According to ML-RPBE, the (110) face of Zn3GaCo3Rh9 (Immm) has an adsorption energy of H by RPBE of -0.45 eV.
At the ML-RPBE level, the (10-10) face of Al2Zr3 (P63/mmc) shows an adsorption energy of H by RPBE of -1.01 eV.
At the ML model of the study of adsorption in HSE06+D4 (starting from r2SCAN's structures) level, the (102) surface of Al3GaSb4 (I-42m) shows an adsorption energy of O by HSE06+D4 of -0.19 eV.
According to an ML model of the study of adsorption in HSE06 (starting from r2SCAN's structures), the (201) surface of Sc2CoPt (P2/m) has an adsorption energy of N by HSE06 of -1.53 eV.
At the ML model of the study of adsorption in HSE06 (starting from r2SCAN's structures) level, the (010) face of MoSn2 (Fddd) shows an adsorption energy of O by HSE06 of -0.44 eV.
According to ML-r²SCAN, the (111) face of Pt3Rh (Pm-3m) has an adsorption energy of S by r2SCAN of -1.94 eV.
At the ML-RPBE level, the (110) face of NaCo2Ge (Fm-3m) shows an adsorption energy of OH by RPBE of -0.75 eV.
According to ML-RPBE, the (010) face of Mn2Ni5Ga (Pm) has an adsorption energy of H by RPBE of -0.59 eV.
According to an ML model of the study of adsorption in HSE06+D4 (starting from r2SCAN's structures), the (110) face of Mn2AlCr6O16 (P1) has an adsorption energy of O by HSE06+D4 of 1.94 eV.
According to ML-RPBE, the (001) surface of Ca4Zr2Ta3Pd6Pt2 (Amm2) has an adsorption energy of N by RPBE of -0.62 eV.
According to an ML model of the study of adsorption in HSE06 (starting from r2SCAN's structures), the (11-21) surface of UIrIn (P-62m) has an adsorption energy of CO by HSE06 of -1.77 eV.
According to ML-RPBE, the (011) face of orthorhombic perovskite CaOsO3 has an adsorption energy of O by RPBE of 0.66 eV.
At the ML model of the study of adsorption in HSE06+D4 (starting from r2SCAN's structures) level, the (110) face of SrPd2Ge2 (P41) shows an adsorption energy of H2O by HSE06+D4 of -0.75 eV.
At the ML-r²SCAN level, the (10-1) face of FeRh4Ga (C2/m) shows an adsorption energy of S by r2SCAN of -2.21 eV.
According to ML-r²SCAN, the (12-31) face of ZrNb2C3 (P-3m1) has an adsorption energy of O by r2SCAN of -0.19 eV.
At the ML model of the study of adsorption in HSE06 (starting from r2SCAN+rVV10's structures) level, the (0001) face of TeAg3Pd2 (R32) shows an adsorption energy of O by HSE06 of 2.25 eV.
According to ML-RPBE, the (010) surface of Ni5IrAs3 (Imm2) has an adsorption energy of H by RPBE of -0.42 eV.
According to an ML model of the study of adsorption in HSE06+D4 (starting from r2SCAN's structures), the (11-1) face of RhZrTe4 (P2/c) has an adsorption energy of O by HSE06+D4 of 0.70 eV.
At the ML model of the study of adsorption in HSE06+D4 (starting from r2SCAN's structures) level, the (110) face of Ti6Nb2C7 (P4332) shows an adsorption energy of Cl by HSE06+D4 of -2.79 eV.
According to ML-r²SCAN, the (101) face of SeSc4Cu3 (I4/mmm) has an adsorption energy of F by r2SCAN of -3.03 eV.
According to an ML model of the study of adsorption in HSE06+D4 (starting from r2SCAN's structures), the (110) surface of BaTiIn (P213) has an adsorption energy of O by HSE06+D4 of -2.75 eV.
At the ML-RPBE level, the (01-18) face of Dy4S3 (R-3m) shows an adsorption energy of O by RPBE of -3.09 eV.
At the ML-r²SCAN level, the (001) face of LaZr2Si (P42/n) shows an adsorption energy of H by r2SCAN of -1.00 eV.
According to an ML model of the study of adsorption in HSE06 (starting from r2SCAN's structures), the (11-20) face of Nb2V3Rh (P63/mmc) has an adsorption energy of O by HSE06 of -2.83 eV.
According to ML-RPBE, the (10-2) face of C8H18N4O6 (P21/c) has an adsorption energy of H by RPBE of 0.73 eV.
At the ML-RPBE level, the (102) surface of Sr3TiVAg2Pd7 (P4/mmm) shows an adsorption energy of H by RPBE of -0.48 eV.
According to ML-RPBE, the (0001) surface of MgNbDy2 (P-31m) has an adsorption energy of O by RPBE of -2.84 eV.
According to ML-RPBE, the (10-11) face of TaNi4Ru (R3m) has an adsorption energy of H by RPBE of -0.62 eV.
According to ML-RPBE, the (0001) face of Sr2Mg7 (R-3m) has an adsorption energy of O by RPBE of -2.04 eV.
At the ML model of the study of adsorption in HSE06 (starting from r2SCAN's structures) level, the (001) face of Zr2TiRh4As4 (Pm) shows an adsorption energy of S by HSE06 of -1.83 eV.
According to an ML model of the study of adsorption in HSE06 (starting from r2SCAN+rVV10's structures), the (010) surface of Mn2CoSi (Pmmm) has an adsorption energy of H by HSE06 of -0.66 eV.
At the ML-RPBE level, the (121) surface of Fe4Ni5 (Immm) shows an adsorption energy of H by RPBE of -0.44 eV.